Estimates for ideal, clean interfaces

{"formula": "cubic TiRu(111) with a γ′-Cu3Al(100) overlayer", "xc": "ML-r2SCAN+rVV10", "work of separation [J/m2]": 3.84}
{"formula": "anti-ThCr2Si2-type La2BiO2(101) with an orthorhombic Ir2Si(001) overlayer", "xc": "ML-r2SCAN+rVV10", "work of separation [J/m2]": 1.92}
{"formula": "perovskite Ti3AlC(111) with a CaCu5-type ThIr5(0001) overlayer", "xc": "ML-r2SCAN+rVV10", "work of separation [J/m2]": 6.58}
{"formula": "bcc Na(110) with a rhombohedral NiS(02-21) overlayer", "xc": "ML-r2SCAN+rVV10", "work of separation [J/m2]": 1.84}